Machine-learning estimates, not calculations

ML-HSE06 hybrid DFT gives a P-for-O substitution neighboring a Te-for-O substitution in magnesium oxide (remark: shallow levels aren't counted) a (5+/3+) CTL above the VBM of 0.56 eV.
surrogate HSE06 hybrid DFT predicts that a Ba-for-Hf substitution neighboring an interstitial N atom in baddeleyite-type hafnium oxide (remark: shallow levels aren't counted) has a (3−/5−) CTL above the VBM of 4.17 eV.
ML-estimated HSE06 hybrid DFT predicts that Cl on O's site next to Si on O's site in alpha-Al2O3 [R-3c] (remark: shallow levels aren't counted) has a (5+/3+) CTL above the VBM of 1.98 eV.
ML-estimated HSE06 hybrid DFT predicts that a B-for-Si substitution neighboring a Sr-for-Si substitution in alpha-quartz silica [P3221, #154] (remark: shallow levels aren't counted) has a (+/0) CTL above the VBM of 1.17 eV.
estimated HSE06 hybrid DFT gives Be on Si's site next to Bi on Si's site in 4H-SiC [P63mc] (remark: shallow levels aren't counted) a (0/−) CTL above the VBM of 0.67 eV.
ML-predicted HSE06 hybrid DFT gives an interstitial Fe atom neighboring an interstitial vanadium atom in 2H-tungsten disulfide [P63/mmc, #194] (remark: shallow levels aren't counted) a (2+/+) CTL above the VBM of 0.42 eV.
surrogate HSE06 hybrid DFT predicts that an Y-for-Ga substitution neighboring a N monovacancy in gallium nitride (remark: shallow levels aren't counted) has a (+/0) CTL above the VBM of 2.7 eV.
ML-predicted HSE06 hybrid DFT predicts that interstitial Co next to interstitial Na in rutile SnO2 [P42/mnm] (remark: shallow levels aren't counted) has a (4+/3+) CTL above the VBM of 0.23 eV.
ML-predicted HSE06 hybrid DFT predicts that a P-for-O substitution neighboring a Si-for-O substitution in monoclinic gallium oxide (remark: shallow levels aren't counted) has a (+/−) CTL above the VBM of 2.98 eV.
ML-HSE06 hybrid DFT gives a Mn-for-Ge substitution neighboring an O monovacancy in alpha-quartz germanium dioxide [P3121, #152] (remark: shallow levels aren't counted) a (+/0) CTL above the VBM of 3.19 eV.
ML-estimated HSE06 hybrid DFT predicts that an Al-for-Zr substitution neighboring a P-for-Hf substitution in monoclinic HZO [Pc, #7] (ordered mixed crystal) (remark: shallow levels aren't counted) has a (2+/+) CTL above the VBM of 0.64 eV.
ML-HSE06 hybrid DFT predicts that an interstitial Li atom neighboring a Si interstitial in silicon (remark: shallow levels aren't counted) has a (3+/+) CTL above the VBM of 0.13 eV.